Machine-learning estimates, not calculations

Formula  Space group  System  Functional  Result
wurtzite BeO  -  P_O-Sc_Be complex  ML-estimated HSE06  pair binding energy (P_O(+2) + Sc_Be(+1) → P_O–Sc_Be(+3)) 0.08 eV
bixbyite In2O3  Ia-3  Be substituting for In immediately neighbouring one N atom in an interstitial position  ML-HSE06  neutral binding energy 2.48 eV
diamond cubic Si  -  As_Si-Zr_Si complex  estimated HSE06  stabilization energy of the pair in As_Si(+1) + Zr_Si(0) → As_Si–Zr_Si(+1) 0.33 eV
Si2N2O  Cmc21  C_Si-Fe_Si complex  ML-HSE06  pair binding energy at total charge -1 0.49 eV
zinc-blende SiC  -  Mg on the C sublattice and Li at an interstitial site on neighbouring sites  ML-estimated HSE06  binding energy of the pair in charge state +2 0.42 eV
2H-WSe2  -  Ga substituting for W paired with a Ge atom occupying a W site  estimated HSE06  energy released by the reaction Ga_W(-1) + Ge_W(-1) → Ga_W–Ge_W(-2) -0.14 eV
monoclinic HfO2  -  nearest-neighbor pair of an extra, interstitial O atom and a Lu atom occupying a Hf site  ML-estimated HSE06  binding energy (positive if they attract) (Lu_Hf(-1) + O_i(+1) → Lu_Hf–O_i(0)) 0.61 eV
rutile TiO2  -  B atom occupying a Ti site paired with a F atom at an interstitial site  ML-HSE06  reaction energy gain for B_Ti(0) + F_i(0) → B_Ti–F_i(0) 1.07 eV
beta-Ga2O3  C2/m  substitutional N on the O site adjacent to the Cr_i defect  ML-estimated HSE06  binding energy (positive if they attract) (N_O(0) + Cr_i(+2) → N_O–Cr_i(+2)) 0.98 eV
germanium  -  nearest-neighbor pair of a Na_i interstitial and interstitial F  ML-predicted HSE06  fixed-charge binding energy for F_i(-1) + Na_i(+1) → F_i–Na_i(0) 0.53 eV
zinc-blende GaP  F-43m  Fe_Ga substitution next to substitutional Ta on the Ga sublattice  ML-HSE06  binding energy (positive if they attract) (Fe_Ga(0) + Ta_Ga(+2) → Fe_Ga–Ta_Ga(+2)) 0.12 eV
Hf0.5Zr0.5O2 in hafnia's polar orthorhombic form, with Hf and Zr in alternate (001) planes  -  La at a Hf site next to a vacancy on the Zr site  ML-estimated HSE06  binding energy for E_F pinned at the conduction band's bottom -0.12 eV